Within ML-DFT-r2SCAN, cesium titanium oxide (Cs2Ti6O13) in C2/m, monoclinic (T/K = 300) is found to have a phonon thermal conductivity of the isotopically pure crystal of 3.5 W/mK.

Within ML-DFT-r2SCAN, Ti4Al2Ga2S7O7 in R-3m (at 300 K) is found to have a phonon thermal conductivity of the isotopically pure crystal of 10.2 W/mK.

RuNbRb3K3O16 in I-42m, tetragonal was studied in ML-DFT-r2SCAN, where its isotopically pure average lattice thermal conductivity at room temperature (r2SCAN, BTE) equals 0.73 W/mK.

Within ML-r²SCAN+U+rVV10, BeCl2 (beryllium chloride) in P1, triclinic (T/K = 300) is found to have a phonon thermal conductivity of the isotopically pure crystal of 2.52 W/mK.

Within ML-DFT-r2SCAN, SnLi2SiS4 in Cm, monoclinic (T/K = 300) is found to have a phonon thermal conductivity of the isotopically pure crystal of 1.32 W/mK.

Within ML-r²SCAN+rVV10, Y2Tl2SiHgBr6 in R3, rhombohedral (temperature: 300) is found to have an isotopically pure average lattice thermal conductivity at room temperature (r2SCAN, BTE) of 0.36 W/mK.

Ba4As2Te in Fd-3m, cubic (T/K = 300) was studied in ML-r²SCAN+rVV10, where its phonon thermal conductivity of the isotopically pure crystal equals 1.56 W/mK.

NaGaBr4 (sodium tetrabromogallate) in Pnma, orthorhombic (T/K = 300) was studied in ML-r²SCAN+rVV10, where its phonon thermal conductivity of the isotopically pure crystal equals 0.37 W/mK.

Cs4Ca3F10 in Cmce (at 300 K) was studied in ML-r²SCAN+U, where its phonon thermal conductivity of the isotopically pure crystal equals 0.89 W/mK.

Ag2TlAsS4 in I222, orthorhombic was studied in ML-r²SCAN+rVV10, where its isotopically pure average lattice thermal conductivity at room temperature (r2SCAN, BTE) equals 0.37 W/mK.

Ag2WO4 (silver tungstate) in Fd-3m, cubic (T/K = 300) was studied in ML-DFT-r2SCAN, where its phonon thermal conductivity of the isotopically pure crystal equals 0.89 W/mK.

Within ML-r²SCAN+rVV10, radium tin telluride (RaSn2Te3) in I4/mmm, tetragonal (T/K = 300) is found to have a phonon thermal conductivity of the isotopically pure crystal of 0.78 W/mK.

zinc mercury sulfide (ZnHgS2) in P-4m2, tetragonal was studied in ML-DFT-r2SCAN, where its isotopically pure average lattice thermal conductivity at room temperature (r2SCAN, BTE) equals 2.11 W/mK.

Ga3Y2As3Se3 in P31m, trigonal (temperature: 300) was studied in ML-DFT-r2SCAN, where its isotopically pure average lattice thermal conductivity at room temperature (r2SCAN, BTE) equals 7.5 W/mK.

Within ML-DFT-r2SCAN, sodium lithium cerium oxide (Na2Li6CeO6) in R-3, rhombohedral (T/K = 300) is found to have a phonon thermal conductivity of the isotopically pure crystal of 3.16 W/mK.

Within ML-DFT-r2SCAN, ZrTaV3O12 in Cc, monoclinic (T/K = 300) is found to have a phonon thermal conductivity of the isotopically pure crystal of 1.14 W/mK.

Sn2Cr5Ho4YO17 in Pmmm, orthorhombic (T/K = 300) was studied in ML-r²SCAN+U, where its phonon thermal conductivity of the isotopically pure crystal equals 3.8 W/mK.

Within ML-r²SCAN+rVV10, MnBiS2Br in Pnma, orthorhombic (T/K = 300) is found to have a phonon thermal conductivity of the isotopically pure crystal of 1.32 W/mK.

Within ML-r²SCAN+rVV10, gadolinium aluminum lead sulfide (Gd9Al3PbS19) in Cmce, orthorhombic (T/K = 300) is found to have a phonon thermal conductivity of the isotopically pure crystal of 1.02 W/mK.

Within ML-r²SCAN+U, barium plutonium oxide (Ba4Pu3O10) in C2/m, monoclinic (T/K = 300) is found to have a phonon thermal conductivity of the isotopically pure crystal of 1.88 W/mK.

lithium cadmium titanium oxide (Li2CdTiO4) in Pmn2_1, orthorhombic (T/K = 300) was studied in ML-DFT-r2SCAN, where its phonon thermal conductivity of the isotopically pure crystal equals 6.9 W/mK.

Within ML-DFT-r2SCAN, Sc2MnN3 in Cmc21 (at 300 K) is found to have a phonon thermal conductivity of the isotopically pure crystal of 16.7 W/mK.

Within ML-DFT-r2SCAN, magnesium cadmium arsenide (MgCdAs4) in Pc, monoclinic is found to have an isotopically pure average lattice thermal conductivity at room temperature (r2SCAN, BTE) of 3.8 W/mK.

SnSiSe in Pnna, orthorhombic was studied in ML-r²SCAN+rVV10, where its isotopically pure average lattice thermal conductivity at room temperature (r2SCAN, BTE) equals 5.7 W/mK.